## Fr2KRb2F5 (space group I4)
ML-r²SCAN shifted to the HSE06 gap results
Abbe number: 77

## C10H13Te11Sm (space group P-1)
ML-r²SCAN+rVV10 shifted to the HSE06 gap results
Abbe number: 6.27

## LiGaSi2O6 clinopyroxene (space group C2/c)
ML-r²SCAN+rVV10 shifted to the HSE06 gap results
Abbe number: 76

## Cs3KAs2O5 (space group Cm)
ML-r²SCAN shifted to the HSE06 gap results
Abbe number: 26.3